Learned estimates of DFT results for materials that may not exist:

[ML-r2SCAN+rVV10] stack of two Hf3Te2 monolayers (remark: this method failed a lab check): work of separation = 0.459 J m⁻²
[ML-r2SCAN+rVV10] bilayer NbCoTe2 (remark: this method failed a lab check): work of separation = 0.372 J m⁻²
[ML-r2SCAN+rVV10] stack of two WS2 monolayers (remark: this method failed a lab check): work of separation = 0.344 J m⁻²
[ML-r2SCAN+rVV10] stack of two PdAsSe monolayers (remark: this method failed a lab check): work of separation = 0.461 J m⁻²
[ML-r2SCAN+rVV10] stack of two HfNCl monolayers (remark: this method failed a lab check): work of separation = 0.251 J m⁻²
[ML-r2SCAN+rVV10] stack of two ThTe2 monolayers (remark: this method failed a lab check): work of separation = 0.255 J m⁻²
[ML-r2SCAN+rVV10] bilayer PbBi2S4 (remark: this method failed a lab check): work of separation = 0.280 J m⁻²
[ML-r2SCAN+rVV10] stack of two TaS2Cl2 monolayers (remark: this method failed a lab check): work of separation = 0.228 J m⁻²